{"formula": "cubic sodium silver titanium sulfide NaAg3TiS4", "sg": "P-43m", "xc": "ML-r2SCAN", "electron effective mass m* [m_e]": 1.84}
{"formula": "monoclinic beryllium cobalt vanadium oxide BeCoVO5", "sg": "C2/c", "xc": "ML-r²SCAN+U", "electron effective mass m* [m_e]": 1.87}
{"formula": "monoclinic CaSiAs2S6", "sg": "Cm", "xc": "ML-r²SCAN+rVV10", "electron effective mass m* [m_e]": 0.72}
{"formula": "tetragonal beryllium hafnium nitride BeHfN2", "sg": "I4_1/amd", "xc": "ML-r²SCAN, without spin-orbit coupling, over all directions", "electron effective mass m* [m_e]": 0.33}